Within ML-r2SCAN, MgSiN2 [R-3m] is found to have a modulus of elasticity in shear of 202 GPa.